Crystal & Symmetry & System & Functional & Result \\
\hline
cuprite Cu$_2$O (110)/rhombohedral ZnPtF$_6$ (01-12) heterojunction & - & - & ML-r²SCAN+rVV10 with HSE06 band edges & valence band offset ΔE$_v$ (positive if lower in ZnPtF$_6$) 2.61 eV \\
SrBe(SiN$_2$)$_2$ & I4/mcm & - & ML-r²SCANh & high-frequency dielectric constant 4.24 \\
V$_3$Cr$_8$GeTe$_{24}$ & P3m1 & - & ML-r²SCAN+rVV10 & E$_{form}$ -0.35 eV atom⁻¹ \\
Dy5Ho7Mg7In4Pd9 & P-62m & (11-20) surface & ML-r2SCAN & surface energy σ 1.16 J/m² \\